Values estimated by a neural network for real and hypothetical materials (not calculations)

| Compound | Space group | Theory | Bulk modulus [GPa] |
|---|---|---|---|
| SrAgBiTe3 | #11 | ML-r2SCAN meta-GGA | 32.6 |